Estimates, from a fitted model

compound | ML-estimated heat of formation [eV/at.]
Tl3Ti2TaTm2S11: -1.37
TlMgO3 (P21/c): -1.68
Zn3Gd5 (P63/mcm): -0.30
Au2C6: 0.54
CuTl: 0.09
Pb1.7Bi0.3Pd: -0.27
CuAs2: -0.07
Sn4Te3S14: -0.28
Cs2PbI4.33Br1.67: -1.14
Ru3Fe4O10: -1.41
Mo3Ca3Sr2Se2O20: -2.36
CoH2ClO5: -0.72
CsFeO2 (Pnma): -1.79
BiS3: -0.26
V2Sr2Te3O16: -1.99
InClO (R-3m): -1.71
LuCs3SeS2: -1.72
Zn4K7P5: -0.53
Er3CsCl10: -2.59
Mo2K3Br3O15: -1.01
Fe2SiS5: -0.65
Ti2As: -0.90
Ta4Ca5O15: -3.31
CsSiNO: -1.91